Estimates from a network trained on simulations:

ML-r2SCAN+rVV10 with HSE06 band edges run on hexagonal Hf(0001) contact on tetragonal SnO2(110) (remark: this method failed a lab check) finished: electron barrier = -0.66 eV
ML-DFT (r2SCAN) run on Ag2Al2Se3S [C2] finished: static permittivity = 8.3
ML-DFT (r2SCAN) run on crystalline Au3Pt on amorphous Al2O3 (remark: a learned potential made the glass; this method failed a lab check) finished: effective work function = 5.45 eV
ML-r2SCAN+rVV10 run on Fm-3m PbSe(100) on Fm-3m SnF3(111) (remark: this method failed a lab check) finished: work of separation = 0.40 J/m²
ML-r2SCAN with HSE06 band edges run on orthorhombic SnTiLu6O13 [Cmmm], interstitial titanium, in the growth limit that most favours this defect (remark: further charges may be stable) finished: formation energy with Fermi level in mid gap = 1.05 eV
ML-r2SCAN+rVV10 run on LaGaN2 [R-3m], temperature: 300 finished: mean lattice thermal conductivity with one isotope of each element at 300 K by the Boltzmann equation in r2SCAN = 3.3 W/(m K)
ML-r2SCAN+rVV10 run on Pm-3m Ni3Si(110) on I41/a ZrGeO4(001) (remark: this method failed a lab check) finished: work of separation = 1.78 J/m²
ML-DFT (r2SCAN) run on amorphous Al2O3–In2O3–ZnO (43.6 mol% Al2O3, 27.4 mol% In2O3, 29.1 mol% ZnO) (remark: a learned potential made the glass) finished: static dielectric constant = 11.5
ML-HSE06 with spin–orbit coupling run on In0.375Al0.25Ga0.375As/AlAs heterojunction grown on In0.125Al0.875Sb(001) (remark: this method failed a lab check) finished: electron barrier from the first layer into the second = 0.44 eV
ML-r2SCAN+rVV10 with HSE06 band edges run on R-3c Zr3O(0001) on P-3m1 Ag2BaS2(0001) (remark: this method failed a lab check) finished: electron barrier = -0.10 eV
ML-DFT (PBEsol) run on W15O37N3 [C2/m] finished: shear modulus = 97 GPa
ML-DFT (r2SCAN) run on orthorhombic IrNbTa14 [Cmmm] finished: bulk modulus = 212 GPa
an ML model of a dielectric-dependent hybrid with spin–orbit coupling run on BaTiO3/Sr0.5Pb0.5SnO3 heterojunction grown on KTaO3(001) (remark: this method failed a lab check) finished: hole barrier from the first layer into the second = -0.26 eV
ML-DFT (r2SCAN) run on amorphous SiO2/HfO2 stack with an oxide layer whose cations are 50% calcium and 50% lithium (remark: a learned potential made the glass; this method failed a lab check; the HfO2 is largely crystalline) finished: threshold shift = -0.865 V
an ML model of a dielectric-dependent hybrid with spin–orbit coupling run on AgNbO3/Sr0.5Pb0.5HfO3 heterojunction grown on LaAlO3(001) (remark: this method failed a lab check) finished: electron barrier from the first layer into the second = 1.80 eV
ML-DFT (r2SCAN) run on hexagonal P2O2F3 [P63/m] finished: bulk modulus = 9.0 GPa
ML-DFT (r2SCAN) run on tetragonal Au3NiAlNb2 [P4] finished: predicted band gap = 0.00 eV
ML-r2SCAN+rVV10 run on P4/mmm NbRu(101) on P4mm PbTiO3(100) (remark: this method failed a lab check) finished: work of separation = 2.55 J/m²
ML-r2SCAN+rVV10 run on tetragonal SeU2Bi2 [P4/mbm] finished: plasma frequency = 1.66 eV
ML-r2SCAN+rVV10 with HSE06 band edges run on cubic SiC2N4(100) on top of cubic BaTe(100) finished: valence offset (film less substrate) = -1.84 eV
ML-r2SCAN+rVV10 with HSE06 band edges run on Pt(111)/KBr(110) (rock salt type) stack finished: electron barrier = 2.92 eV
ML-DFT (r2SCAN) run on monoclinic W2Mn27ScY2S4 [C2] finished: plasma frequency = 0.89 eV
ML-DFT (r2SCAN) run on rhombohedral Be7Sn5As13Pd7 [R-3m] finished: shear modulus = 38.4 GPa
ML-r2SCAN+rVV10 with HSE06 band edges run on monolayer SnO on a CuZn(110) electrode (remark: this method failed a lab check) finished: electron barrier = 1.44 eV
ML-r2SCAN+rVV10 run on orthorhombic Ca2SrBa [Cmcm], (001) face finished: work function = 2.72 eV
an ML model of a dielectric-dependent hybrid with spin–orbit coupling run on PbHfO3/PbTiO3 heterojunction grown on YInO3(001) (remark: this method failed a lab check) finished: electron barrier from the first layer into the second = -0.70 eV
ML-r2SCAN+rVV10 run on trigonal MnZn4Te5 [P3m1] finished: mean electron mass = 1.70 m_e
ML-HSE06 on a learned potential's paths run on orthorhombic CdCu2GeS4 [Pmn21], vacancy-mediated copper self-diffusion, ion charge: 1, path: the easiest finished: migration barrier = 1.01 eV
ML-r2SCAN with hybrid band edges run on film of amorphous Al0.5B0.5S0.33N0.78 on GaN (remark: a learned potential made the glass; this method failed a lab check) finished: electron barrier = 2.14 eV
ML-r2SCAN+rVV10 run on amorphous Te44Se56 (at.%) (remark: a learned potential made the glass) finished: Young's modulus = 16.0 GPa
ML-DFT (r2SCAN) run on rhombohedral SbGeTe3 [R-3] finished: bulk modulus = 17.7 GPa
ML-r2SCAN with HSE06 band edges run on ZrIr3/Si(100), with interfacial Te (remark: this method failed a lab check) finished: electron barrier = 0.36 eV